Surrogate-model predictions

{"compound": "ZrSi(010)/TmAu(100) interface", "method": "estimated r2SCAN+rVV10", "work of separation per unit area [J/m²]": 2.83}
{"compound": "Ni(111) on YOF(0001) (rhombohedral oxyfluoride structure)", "method": "estimated r2SCAN+rVV10", "remark": "this method failed a lab check: a work of adhesion's change between two substrates", "interface separation energy [J/m²]": 0.59}
{"compound": "YGe(001)/NiS(112̄0) interface", "method": "estimated r2SCAN+rVV10", "work of separation per unit area [J/m²]": 2.25}
{"compound": "SrNbO₃(100)/Li₂S(110) interface", "method": "estimated r2SCAN+rVV10", "remark": "this method failed a lab check: work of separation", "work of separation per unit area [J/m²]": 1.3}
{"compound": "Cu₃Au(110)/Ti₃AlC₂(0001) interface", "method": "estimated r2SCAN+rVV10", "work of separation per unit area [J/m²]": 3.95}
{"compound": "P-62m Pd2Ge(11-21) on R-3m LiCoO2(0001)", "method": "estimated r2SCAN+rVV10", "remark": "this method failed a lab check: work of separation", "work of separation per unit area [J/m²]": 1.02}
{"compound": "Nb₅Ge₃(211)/BaMoO₄(101) interface", "method": "estimated r2SCAN+rVV10", "remark": "this method failed a lab check: work of separation", "work of separation per unit area [J/m²]": 1.1}
{"compound": "YbPd(110)/Ba₂ZnAs₂(110) interface", "method": "estimated r2SCAN+rVV10", "remark": "this method failed a lab check: work of separation", "work of separation per unit area [J/m²]": 0.95}
{"compound": "YB₂(112̄0)/AgGaTe₂(101) interface", "method": "estimated r2SCAN+rVV10", "remark": "this method failed a lab check: work of separation", "work of separation per unit area [J/m²]": 1.57}
{"compound": "P-62m Pd2Si(10-10) on P4/mbm Nb3Si2(110)", "method": "estimated r2SCAN+rVV10", "work of separation per unit area [J/m²]": 4.15}
{"compound": "Na₂Te(111)/BaSnF₆(112̄0) interface", "method": "estimated r2SCAN+rVV10", "work of separation per unit area [J/m²]": 0.42}
{"compound": "R-3m As(0001) on C2/c YNbO4(22-1)", "method": "estimated r2SCAN+rVV10", "remark": "this method failed a lab check: work of separation", "work of separation per unit area [J/m²]": 0.44}
{"compound": "Sn(100)/Al-terminated Ti₃AlC₂(0001)", "method": "estimated r2SCAN+rVV10", "remark": "this method has passed no lab check, and failed one on pairs that react", "interface separation energy [J/m²]": 1.53}
{"compound": "Sc(0001)/HfGeO₄(001)", "method": "estimated r2SCAN+rVV10", "remark": "this method failed a lab check: a work of adhesion's change between two substrates", "interface separation energy [J/m²]": 4}
{"compound": "hexagonal NbN(101̄1)/Zr₃Te(110) interface", "method": "estimated r2SCAN+rVV10", "work of separation per unit area [J/m²]": 4.12}
{"compound": "Al₃Sc(111)/MoSi₂(101)", "method": "estimated r2SCAN+rVV10", "remark": "this method has passed no lab check, and failed one on pairs that react", "interface separation energy [J/m²]": 2.76}